ML-r2SCAN+rVV10 gives GeAsTeSe glass (atomic ratio Ge:As:Te:Se = 9:23:21:47) (remark: a learned potential made the glass) an E$_{form}$ of 0.0 eV atom⁻¹.
an ML model of the study of adsorption in HSE06+D4 (starting from r2SCAN's structures) gives the (0001) SrTl$_{4}$O$_{8}$ surface (R$\bar{3}$m) a HSE06-D4 adsorption energy of OH of 1.6 eV.
ML-r2SCAN with HSE06 band edges gives CoSn$_{2}$/Si (001) (remark: this method failed a lab check) a Φ$_{Bn}$ of 0.6 eV.
an ML model of the study of adsorption in HSE06 (starting from r2SCAN's structures) gives the (100) Ti$_{3}$Ga$_{3}$Ir$_{2}$Os surface (P$\bar{4}$3m) an OH adsorption energy (HSE06) of -1.6 eV.
ML-r2SCAN gives Pb$_{9}$O$_{4}$Br$_{10}$ (P4/n) an ε$_{∞}$ of 5.2.
ML-r2SCAN+rVV10 with HSE06 band edges predicts that N on Te's site in Te2O3F2 (P-1) (in the growth that favours it most) (remark: further charges may be stable) has a defect formation energy at mid-gap of 3.6 eV.
ML-r2SCAN with HSE06 band edges gives $\mathrm{Cl_{F}}$ in CsAu$_{2}$F$_{7}$ (C2/c) (at the chemical potential limit most favorable to the defect) (remark: further charges may be stable) a defect formation energy at mid-gap of 0.8 eV.
ML-HSE06 predicts that the (100) Ca$_{2}$Th$_{3}$O$_{8}$ surface (C2/m) (from the bulk band edges) has a VBM depth below vacuum of 5.2 eV.